Estimates from a network trained on simulations for real and hypothetical materials (not first-principles results)

compound, functional, remark, work of separation [J/m²]
RuGa2 (010) [Fddd] covered by Sn (110) [I41/amd], ML-r2SCAN+rVV10, this method failed a lab check, 2.08
Ag2SiS3 (001) [P21/c] covered by PdGe (011) [Pnma], ML-r2SCAN+rVV10, this method failed a lab check, 0.81
BAs (111)B [F-43m] covered by Ba2Bi2O5 (100) [P21/c], ML-r2SCAN+rVV10, this method failed a lab check, 1.49
BaTiO3 (100) [P4mm] covered by GaN (10-10) [P63mc], ML-r2SCAN+rVV10, this method failed a lab check, 1.82
NaNO3 (0001) [R-3c] covered by Zr2InN (0001) [P63/mmc], ML-r2SCAN+rVV10, this method failed a lab check, 6.08
MoP (0001) [P-6m2] covered by LaBi (100) [Fm-3m], ML-r2SCAN+rVV10, this method failed a lab check, 2.54
PdSe2 (001) [Pbca] covered by LaS (100) [Fm-3m], ML-r2SCAN+rVV10, this method failed a lab check, 1.46
VP (10-10) [P63/mmc] covered by CuAl2 (101) [I4/mcm], ML-r2SCAN+rVV10, this method failed a lab check, 2.12
Pd (100) [Fm-3m] covered by NiF2 (100) [P42/mnm], ML-r2SCAN+rVV10, this method failed a lab check, 1.08
BaAgP (0001) [P63/mmc] covered by In (101) [I4/mmm], ML-r2SCAN+rVV10, this method failed a lab check, 0.86
MgO (100) [Fm-3m] covered by Cu3Au (111) [Pm-3m], ML-r2SCAN+rVV10, this method failed a lab check, 0.78
SrS (100) [Fm-3m] covered by ZnSnAs2 (100) [I-42d], ML-r2SCAN+rVV10, this method failed a lab check, 0.50
WO3 (001) [P4/nmm] covered by SrF2 (110) [Fm-3m], ML-r2SCAN+rVV10, this method failed a lab check, 0.25
Cs2O (0001) [R-3m] covered by LaN (100) [Fm-3m], ML-r2SCAN+rVV10, this method failed a lab check, 0.25
YCuS2 (001) [Pnma] covered by Mg (0001) [P63/mmc], ML-r2SCAN+rVV10, this method failed a lab check, 0.62
CdGeAs2 (110) [I-42d] covered by ThTe (100) [Pm-3m], ML-r2SCAN+rVV10, this method failed a lab check, 2.87